{"formula": "La₅Au₂", "sg": "C2/c", "case": "(30-1) slab", "xc": "ML-r²SCAN", "work function [eV]": 2.90}
{"formula": "CdBe₂S₃", "sg": "P4₂/mnm", "case": "(100) slab", "xc": "ML-r²SCAN+rVV10", "ionization energy [eV]": 6.59}
{"formula": "Tl₂CuCaF₆", "sg": "Pnnm", "xc": "ML-r²SCAN", "bulk modulus [GPa]": 48.3}
{"formula": "Ag₂F(01-11) [P-3m1] deposited on Sb₂Se₃(101) [Pnma]", "xc": "ML-r²SCAN+rVV10 with HSE06 band edges", "remark": "this method failed a lab check", "electron barrier [eV]": 0.24}
{"formula": "GeAsSe glass (atomic ratio Ge:As:Se = 12:53:35)", "xc": "ML-r²SCAN+D3", "remark": "a learned potential made the glass", "estimated gap without tail states [eV]": 1.47}
{"formula": "Na₂TiV₂Se₆", "sg": "P-1", "case": "(001) slab", "xc": "ML-r²SCAN+rVV10", "ionization energy [eV]": 3.02}
{"formula": "C12H13Al2N", "sg": "P-1", "xc": "ML-HSE", "estimated band gap [eV]": 3.47}
{"formula": "CuC₆H₈O₄·2H₂O", "sg": "P-1", "xc": "ML-HSE", "estimated band gap [eV]": 4.08}
{"formula": "PtSn₂(111) [Fm-3m]/MoTe₂(0001) [P6₃/mmc] interface", "xc": "ML-r²SCAN+rVV10", "remark": "this method failed a lab check", "work of separation [J/m²]": 0.39}
{"formula": "NaSn2I4Cl", "sg": "Cmcm", "case": "(001) surface", "xc": "ML-r²SCAN", "surface energy [J/m²]": 0.05}
{"formula": "WCo₂B₂", "sg": "I4/mmm", "case": "(001) slab", "xc": "ML-r²SCAN", "work function [eV]": 4.65}
{"formula": "GeSiAsTe glass (atomic ratio Ge:Si:As:Te = 22:6:11:61)", "xc": "ML-r²SCAN+D3", "remark": "a learned potential made the glass", "formation energy [eV/atom]": 0.06}
{"formula": "SbTeSe glass (atomic ratio Sb:Te:Se = 21:56:23)", "xc": "ML-r²SCAN with HSE06's shift", "remark": "a learned potential made the glass; this method failed a lab check", "estimated Tauc gap [eV]": 0.64}
{"formula": "PdTe on Si(111)", "xc": "ML-r²SCAN with HSE06 band edges", "remark": "this method failed a lab check", "electron barrier [eV]": 0.62}
{"formula": "ScSb/Si(111) contact, with Cl segregation", "xc": "ML-r²SCAN with HSE06 band edges", "remark": "this method failed a lab check", "electron barrier [eV]": 0.34}
{"formula": "Si₀.₀₆₂₅Ge₀.₉₃₇₅–ZnS₀.₃₁₂₅Se₀.₅₆₂₅Te₀.₁₂₅ heterointerface, strained to GaAs (110)", "xc": "ML-HSE06 + spin-orbit coupling", "remark": "this method failed a lab check", "hole barrier from the first layer into the second [eV]": 1.42}
{"formula": "InLaSiSb glass (atomic ratio In:La:Si:Sb = 25:22:20:33)", "xc": "ML-r²SCAN with HSE06's shift", "remark": "a learned potential made the glass; this method failed a lab check", "estimated Tauc gap [eV]": 1.16}
{"formula": "Bi2SeS2", "sg": "R-3m", "xc": "ML-HSE06+D3", "estimated band gap [eV]": 1.24}
{"formula": "LiSc3Al3FeTe11", "sg": "P-1", "case": "Te on Al's site", "xc": "ML-r²SCAN+rVV10 with HSE06 band edges", "remark": "further charges may be stable", "transition level above valence band (+1/0) [eV]": 0.45}
{"formula": "RbSnO(PO₄)", "sg": "C2/c", "case": "(100) slab, from the bulk band edges", "xc": "ML-r²SCAN", "ionization energy [eV]": 6.63}
{"formula": "Sr₃HfO₅", "sg": "P-1", "xc": "ML-r²SCAN", "hole mass [m_e]": 3.7}
{"formula": "Cu₃PdO₃", "sg": "P4₁22", "xc": "ML-HSE", "estimated band gap [eV]": 1.75}
{"formula": "Hf₂ZnFe₂GeC", "sg": "P6₃/mmc", "case": "neutral carbon vacancy (V_C), C-rich", "xc": "ML-r²SCAN", "formation energy [eV]": 1.96}
{"formula": "Si₂₀.₃Y₁₂.₂K₃.₃P₁.₁O₆₃.₂ glass", "xc": "ML-r²SCAN", "remark": "a learned potential made the glass", "static dielectric constant": 8.4}